Approximate values from a learned model for known or invented materials (not simulated directly):

We ran ML-r²SCAN+rVV10 on La₄Bi₂N (Cm) and found that its shear modulus of elasticity is 26.4 GPa.
We ran ML-r²SCAN on NaErMo₂O₈ (Ama2) and found that its shear modulus of elasticity is 32.3 GPa.
When TiCoNi (P-3m1) is calculated with ML-r²SCAN+rVV10, the shear modulus of elasticity is 61 GPa.
We ran ML-r²SCAN on Rh6AgGa5 (Cmmm) and found that its shear modulus of elasticity is 85 GPa.
When Ba2SnRb5 (Cmmm) is calculated with ML-r²SCAN+rVV10, the shear modulus of elasticity is 4.38 GPa.
When Al₃BS₆ (Cm) is calculated with ML-r²SCAN, the shear modulus of elasticity is 31.3 GPa.
When ZrRhAgIn (I-4m2) is calculated with ML-r²SCAN, the shear modulus of elasticity is 42.1 GPa.
We ran ML-r²SCAN+rVV10 on ZnV2Al3 (Cmce) and found that its shear modulus of elasticity is 87 GPa.
We ran ML-r²SCAN on Hf₁₂Al₃Cr₅C₆Se₈S₃ (Pm) and found that its shear modulus of elasticity is 62 GPa.
We ran ML-r²SCAN on La2RhAgIn (P21/m) and found that its shear modulus of elasticity is 14.4 GPa.
We ran ML-r²SCAN on Hf7Ti4Mn21O48 (P21/c) and found that its shear modulus of elasticity is 68 GPa.
We ran ML-r²SCAN on Li₁₂NpSb₃S₁₆ (C2/c) and found that its shear modulus of elasticity is 18.9 GPa.
When YMg₃AsP₂ (R-3m) is calculated with ML-r²SCAN+rVV10, the shear modulus of elasticity is 45.5 GPa.
When Ba2MnTe6 (P-6m2) is calculated with ML-r²SCAN+rVV10, the shear modulus of elasticity is 14.4 GPa.
When Na₉Ca₂NiOF₁₃ (I4/mmm) is calculated with ML-r²SCAN, the shear modulus of elasticity is 39.7 GPa.
We ran ML-r²SCAN on Al(SCN)₃ (P-31m) and found that its shear modulus of elasticity is 10.0 GPa.